Q: What does ML-r²SCAN give for the ScRh/Ga2AsSb(110) interface?
A: The interfacial energy is 0.4 J m-2.

Q: What does ML-r²SCAN give for the MnFe4C3 (110) surface (space group Cmcm)?
A: The work function is 4.3 eV.

Q: What does ML-r2SCAN+rVV10 with HSE06 band edges give for sodium lutetium sulfide (0001) [R-3m] deposited on lanthanum oxychloride (001) [P4/nmm], fit 2?
A: The VBO (NaLuS2 − LaOCl) is 4.1 eV.

Q: What does ML-r²SCAN give for a neutral O vacancy in Li2CeTeO6 (space group Pnn2) (O-rich)?
A: The formation enthalpy is 2.4 eV.

Task: estimate the ML-r²SCAN result for Ba3Ge8Bi (space group P3m1).
Answer: Drude plasma frequency 3.1 eV

Task: estimate the ML-r2SCAN+rVV10 result for LiNb3SbBr3F4 (space group P3m1).
Answer: B0 34 GPa

Task: estimate the ML-r2SCAN+rVV10 result for a two-layer MgCl2 slab (remark: this method failed a lab check).
Answer: ideal work of separation 0.17 J m-2

Q: What does ML-r²SCAN give for cotunnite-type BaH2?
A: The low-frequency dielectric constant is 11.

Q: What does ML-r2SCAN on a learned potential's paths give for migration of the nitrogen vacancy in Ta5N6 (space group P6_3/mcm) (path: the easiest)?
A: The activation energy for migration is 3.9 eV.

Task: estimate the ML-HSE result for the NaH2PO3 (100) surface (space group Pna2_1) (from the bulk band edges).
Answer: VBM depth below vacuum 7.9 eV

Q: What does ML-r2SCAN+U and HSE06 give for NiCoV4O12 (space group P1)?
A: The electronic dielectric constant is 4.3.

Task: estimate the ML-r2SCAN+rVV10 result for a HZO(001) [P2_1] [ferroelectric hafnia (100)]/dihafnium sulfide (0001) [P6_3/mmc] stack (remark: this method failed a lab check).
Answer: work of separation W_sep 3.3 J m-2

Task: estimate the ML-r²SCAN result for CaHfTi3Ir (space group Pmc2_1).
Answer: Drude plasma frequency 2.0 eV

Q: What does an ML model of a learned potential give for a-Ti26.7Si6.7O66.7?
A: The specific mass is 3.8 g/cm³.

Task: estimate the ML-HSE result for Fr3PaF8 (space group I4/mmm).
Answer: estimated band gap Eg 6.5 eV

Q: What does ML-r2SCAN+rVV10 give for FrRbBr2 (space group R-3m)?
A: The CBM effective mass is 0.4 mₑ.